cubic La3InO (space group No. 221) by ML-DFT-r2SCAN → phonon-limited resistivity at 300 K 28 μΩ cm
Fr4Au2I7Br7 (space group C2) by ML-r²SCAN+rVV10 → electron effective mass 0.7 electron masses